Output of a DFT surrogate for real and hypothetical materials (not simulated directly):

Calculations on the (101̄2) surface plane of hexagonal Sc₅Si₃Se (space group P6₃/mcm) with ML-r2SCAN meta-GGA yield a specific surface energy of 1.27 J/m2.

Calculations on the (110) surface plane of monoclinic C₇H₁₅NaO₇Te (space group P2₁) with ML-r2SCAN meta-GGA yield a specific surface energy of 0.14 J/m2.

With ML-r2SCAN+rVV10, we obtain for the (001) surface plane of tetragonal Ag₃Hg₂Sc₃Te₈ (space group P4̄) a specific surface energy of 0.35 J/m2.

With ML-r2SCAN meta-GGA, we obtain for the (110) surface plane of monoclinic C₆H₁₀S (space group C2/c) a specific surface energy of 0.03 J/m2.

With ML-r2SCAN+rVV10, we obtain for the (100) surface plane of orthorhombic InAuN₂ (space group Pna2₁) a specific surface energy of 0.90 J/m2.

With ML-r2SCAN meta-GGA, we obtain for the (110) surface of WIr2CoP2 (space group Pmn21) a specific surface energy of 1.92 J/m2.

Calculations on the (0001) surface plane of trigonal CoP (space group P3̄) with ML-r2SCAN+rVV10 yield a specific surface energy of 1.74 J/m2.

With ML-r2SCAN meta-GGA, we obtain for the (221) surface plane of tetragonal CoCaMn₂ (space group P4/mmm) a specific surface energy of 1.06 J/m2.

With ML-r2SCAN meta-GGA, we obtain for the (021) surface plane of monoclinic Na₈Ga₇CrSe₈S₈ (space group C2) a specific surface energy of 0.41 J/m2.

Calculations on the (102) surface plane of tetragonal CaPtN₂ (space group I4̄2d) with ML-r2SCAN meta-GGA yield a specific surface energy of 0.89 J/m2.

With ML-r2SCAN meta-GGA, we obtain for the (11-24) surface of Mn2Pt3Zn (space group P63/mmc) a specific surface energy of 1.72 J/m2.

With ML-r2SCAN meta-GGA, we obtain for the (311) surface plane of monoclinic ordered Hf₀.₅Ti₀.₅Ta₂S₄N₂ (space group P2₁) a specific surface energy of 0.71 J/m2.